Estimates from a network trained on simulations for real and hypothetical materials (not calculations).

| Formula | Theory | Remark | Work of interfacial separation per unit area [J/m^2] |
|---|---|---|---|
| MnP-type NiGe(111)–CuPd(110) interface | ML-r²SCAN+rVV10 | this method failed a lab check | 3.03 |
| GeO2(101) (rutile type)–Pt(111) interface | ML-r²SCAN+rVV10 | this method failed a lab check | 1.36 |
| Ti-terminated 211 MAX-type Ti2AlC(0001)–Ni(001) interface | ML-r²SCAN+rVV10 | this method failed a lab check | 5.63 |
| rutile-type MgF2(101)–Ag(111) interface | ML-r²SCAN+rVV10 | this method failed a lab check | 0.44 |
| olivine-type BeAl2O4(100)–Ca(111) interface | ML-r²SCAN+rVV10 | this method failed a lab check | 1.89 |
| CrB-type NbB(111)–K(110) interface | ML-r²SCAN+rVV10 | this method failed a lab check | 1.03 |
| rock salt-type TiC(001)–Ta(110) interface | ML-r²SCAN+rVV10 | this method failed a lab check | 3.99 |
| cubic perovskite-type KTaO3(110)–Sn(100) interface | ML-r²SCAN+rVV10 | this method failed a lab check | 0.53 |
| SiC(110) (zinc blende type)–Zn(0001) interface | ML-r²SCAN+rVV10 | this method failed a lab check | 1.82 |
| δ-MoN-type MoN(10−10)–Tl(0001) interface | ML-r²SCAN+rVV10 | this method failed a lab check | 1.03 |
| Ni(111) on SiC(11−20) (4H structure) | ML-r²SCAN+rVV10 | this method failed a lab check | 3.38 |
| Pb(111) on CaSnO3(001) (orthorhombic perovskite structure) | ML-r²SCAN+rVV10 | this method failed a lab check | 0.73 |
| Ga2O3(01−12) (corundum type)–Tl(0001) interface | ML-r²SCAN+rVV10 | this method failed a lab check | 0.76 |
| Tl(0001) on RuB2(110) (ruthenium diboride structure) | ML-r²SCAN+rVV10 | this method failed a lab check | 1.60 |
| monazite-type LaPO4(010)–Ta(110) interface | ML-r²SCAN+rVV10 | this method failed a lab check | 0.97 |
| rock salt-type CaO(110)–Mo(110) interface | ML-r²SCAN+rVV10 | this method failed a lab check | 1.86 |
| CrB-type YSi(111)–Ir(001) interface | ML-r²SCAN+rVV10 | this method failed a lab check | 4.53 |
| N-terminated antiperovskite-type Ti3AlN(001)–NiAl(110) interface | ML-r²SCAN+rVV10 | this method failed a lab check | 2.69 |
| Pt(111) on LaB6(111) (calcium hexaboride structure) | ML-r²SCAN+rVV10 | this method failed a lab check | 3.13 |
| scheelite-type CaWO4(001)–Fe(110) interface | ML-r²SCAN+rVV10 | this method failed a lab check | 1.12 |
| Ru(0001) on PdSi(011) (MnP structure) | ML-r²SCAN+rVV10 | this method failed a lab check | 3.82 |
| delafossite-type PtCoO2(11−20)–Ta(110) interface | ML-r²SCAN+rVV10 | this method failed a lab check | 4.52 |
| Fe2P-type Pd2Si(10−11)–Au(001) interface | ML-r²SCAN+rVV10 | this method failed a lab check | 2.43 |
| wurtzite-type GaN(11−20)–CuZn(110) interface | ML-r²SCAN+rVV10 | this method failed a lab check | 1.62 |
| Au(001) on Zr-ended Zr2SnC(0001) (211 MAX structure) | ML-r²SCAN+rVV10 | this method failed a lab check | 4.33 |
| β-YF3-type YF3(001)–Mo(110) interface | ML-r²SCAN+rVV10 | this method failed a lab check | 0.93 |
| Ta(110) on TiC(110) (rock salt structure) | ML-r²SCAN+rVV10 | this method failed a lab check | 5.56 |
| Mg(0001) on TeO2(101) (paratellurite structure) | ML-r²SCAN+rVV10 | this method failed a lab check | 3.25 |
| TiO2(101) (rutile type)–AgMg(110) interface | ML-r²SCAN+rVV10 | this method failed a lab check | 1.37 |
| γ-LiAlO2-type LiAlO2(100)–CuZn(110) interface | ML-r²SCAN+rVV10 | this method failed a lab check | 0.45 |
| thortveitite-type Y2Si2O7(110)–Pd(001) interface | ML-r²SCAN+rVV10 | this method failed a lab check | 1.15 |
| rock salt-type KCl(001)–Pd(111) interface | ML-r²SCAN+rVV10 | this method failed a lab check | 0.56 |